LaPtTiAl2 (P4/nmm, No. 129)
functional: ML-r2SCAN
solar absorptivity of the opaque material: 41.4 %

LaFeH6 (R-3m, No. 166)
functional: ML-r2SCAN
conduction-band effective mass along c: 1.94 m_0

TlHoCl6 (R-3)
functional: ML-r2SCAN+rVV10 shifted to the HSE06 gap
double refraction for 589 nm light: 0.0169

Al8O5(GdO4)(GdO3)3 (I4/mcm, No. 140)
functional: ML-r2SCAN shifted to the HSE06 gap
optical birefringence (λ → ∞): 0.0111